Q: What does ML-HSE06 + SOC give for a Si0.0625Ge0.875Sn0.0625/SiGe (84.375% Ge) heterostructure, pseudomorphic on Si0.25Ge0.75(001) (remark: this method failed a lab check)?
A: The VBM of the first layer relative to the second layer is 0.24 eV.

Task: estimate the ML-HSE06 + SOC result for a SiGe (15.625% Ge)/SiGe (12.5% Ge) heterostructure, pseudomorphic on Ge(110) (remark: this method failed a lab check).
Answer: VBM of the first layer relative to the second layer 0.01 eV

Task: estimate the ML-HSE06 + SOC result for an In0.4375Al0.125Ga0.4375P/AlAs heterostructure, pseudomorphic on InP(110) (remark: this method failed a lab check).
Answer: VBM of the first layer relative to the second layer 0.05 eV

Task: estimate the ML-HSE06 + SOC result for an InGaAs (93.75% In)/InP heterostructure, pseudomorphic on In0.8125Al0.1875As(001) (remark: this method failed a lab check).
Answer: VBM of the first layer relative to the second layer 0.37 eV

Task: estimate the ML-HSE06 + SOC result for a GaSb/InGaSb (6.25% In) heterostructure, pseudomorphic on Zn0.9375Mg0.0625Te(110) (remark: this method failed a lab check).
Answer: VBM of the first layer relative to the second layer -0.04 eV

Task: estimate the ML-HSE06 + SOC result for an In0.0625Ga0.9375As0.125Sb0.875/GaAsSb (50% Sb) heterostructure, pseudomorphic on InP(001) (remark: this method failed a lab check).
Answer: VBM of the first layer relative to the second layer 0.39 eV

Task: estimate the ML-HSE06 + SOC result for In0.9375Ga0.0625Sb/Al0.625Ga0.375Sb on InP(001) (remark: this method failed a lab check).
Answer: VBM of the first layer relative to the second layer 0.56 eV

Q: What does ML-HSE06 + SOC give for In0.375Al0.625As0.5625Sb0.4375/Al0.25Ga0.75As0.5625Sb0.4375 on GaAs(001) (remark: this method failed a lab check)?
A: The VBM of the first layer relative to the second layer is -0.01 eV.

Q: What does ML-HSE06 + SOC give for a Ge/ZnSTe (37.5% Te) heterostructure, pseudomorphic on GaAs(001) (remark: this method failed a lab check)?
A: The VBM of the first layer relative to the second layer is 1.06 eV.

Q: What does ML-HSE06 + SOC give for a SiGe (31.25% Ge)/SiGe (50% Ge) heterostructure, pseudomorphic on Ge(110) (remark: this method failed a lab check)?
A: The VBM of the first layer relative to the second layer is -0.09 eV.

Q: What does ML-HSE06 + SOC give for an InGaAs (93.75% In)/CdSSe (56.25% Se) heterostructure, pseudomorphic on In0.625Al0.375As(001) (remark: this method failed a lab check)?
A: The VBM of the first layer relative to the second layer is 1.04 eV.

Q: What does ML-HSE06 + SOC give for InAs0.75Sb0.25/Hg0.3125Cd0.1875Mg0.5Se on GaSb(001) (remark: this method failed a lab check)?
A: The VBM of the first layer relative to the second layer is 1.14 eV.

Q: What does ML-HSE06 + SOC give for InAs/In0.5Ga0.5As on GaAs0.5Sb0.5(001) (remark: this method failed a lab check)?
A: The VBM of the first layer relative to the second layer is 0.15 eV.

Q: What does ML-HSE06 + SOC give for a CdSTe (68.75% Te)/HgCdSe (18.75% Hg) heterostructure, pseudomorphic on GaSb(110) (remark: this method failed a lab check)?
A: The VBM of the first layer relative to the second layer is 0.54 eV.

Task: estimate the ML-HSE06 + SOC result for an In0.6875Al0.1875Ga0.125P/InGaAs (75% In) heterostructure, pseudomorphic on InAs(001) (remark: this method failed a lab check).
Answer: VBM of the first layer relative to the second layer -0.27 eV

Task: estimate the ML-HSE06 + SOC result for Hg0.0625Cd0.9375S/AlAs0.875Sb0.125 on AlAs0.25Sb0.75(001) (remark: this method failed a lab check).
Answer: VBM of the first layer relative to the second layer -1.16 eV

Q: What does ML-HSE06 + SOC give for In0.4375Ga0.5625As/Al0.125Ga0.875As on InP(001) (remark: this method failed a lab check)?
A: The VBM of the first layer relative to the second layer is -0.08 eV.

Task: estimate the ML-HSE06 + SOC result for a GaAsSb (18.75% Sb)/InAlP (75% In) heterostructure, pseudomorphic on AlP(001) (remark: this method failed a lab check).
Answer: VBM of the first layer relative to the second layer 0.86 eV

Task: estimate the ML-HSE06 + SOC result for a ZnO/InAlN (12.5% In) heterostructure, pseudomorphic on GaN(10−10) (remark: this method failed a lab check).
Answer: VBM of the first layer relative to the second layer 0.49 eV

Q: What does ML-HSE06 + SOC give for a CdS/Al0.375Ga0.625As0.0625P0.9375 heterostructure, pseudomorphic on InP(001) (remark: this method failed a lab check)?
A: The VBM of the first layer relative to the second layer is -1.13 eV.

Task: estimate the ML-HSE06 + SOC result for an Al0.25Ga0.75As0.9375P0.0625/InAlAs (37.5% In) heterostructure, pseudomorphic on InAs0.625P0.375(001) (remark: this method failed a lab check).
Answer: VBM of the first layer relative to the second layer 0.33 eV

Task: estimate the ML-HSE06 + SOC result for a CdS/AlGaAs (43.75% Al) heterostructure, pseudomorphic on MgSe0.9375Te0.0625(001) (remark: this method failed a lab check).
Answer: VBM of the first layer relative to the second layer -1.32 eV

Task: estimate the ML-HSE06 + SOC result for an In0.0625Al0.875Ga0.0625N/In0.3125Al0.1875Ga0.5N heterostructure, pseudomorphic on Al0.1875Ga0.8125N(0001) (remark: this method failed a lab check).
Answer: VBM of the first layer relative to the second layer -0.76 eV

Task: estimate the ML-HSE06 + SOC result for an In0.1875Al0.8125As0.1875Sb0.8125/InAlAs (18.75% In) heterostructure, pseudomorphic on GaSb(001) (remark: this method failed a lab check).
Answer: VBM of the first layer relative to the second layer 0.36 eV